Predictions of a model fitted to DFT for materials that may not exist (not first-principles results):

[ML-r²SCAN] Tb2NiZnGe2H4 (P-6m2) (remark: 4f levels left out): estimated electronic band gap = 0.00 eV
[ML-r²SCAN] EuFePd4 (Cmcm): estimated electronic band gap = 0.00 eV
[ML-r²SCAN] ScNbB₃ (Cmcm, #63): estimated electronic band gap = 0.00 eV
[ML-r²SCAN+rVV10] Tl₄Si₂PO₈Cl (Pnma, #62): estimated electronic band gap = 3.19 eV
[ML-r²SCAN] Cr4IrCu (P4/mmm): estimated electronic band gap = 0.00 eV
[ML-r²SCAN] Y₂V₂GaSi₄Au (I-4m2, #119): estimated electronic band gap = 0.00 eV
[ML-r²SCAN+rVV10] Ba₈Rh₂F (C2/m, #12): estimated electronic band gap = 0.00 eV
[ML-r²SCAN] ScPdGeSb (P4/nmm): estimated electronic band gap = 0.00 eV
[ML-r²SCANh] C₁₃Ge₂I₂₄ (P-3, #147): estimated electronic band gap = 2.37 eV
[ML-r²SCAN+U] Ba₂SrY₂Ga₂PtO₁₀ (C2/m, #12): estimated electronic band gap = 2.80 eV
[ML-r²SCAN+rVV10] PoSe (P3₂21, #154): estimated electronic band gap = 0.49 eV
[ML-r²SCAN] TiGe₂N₄ (P-1, #2): estimated electronic band gap = 1.58 eV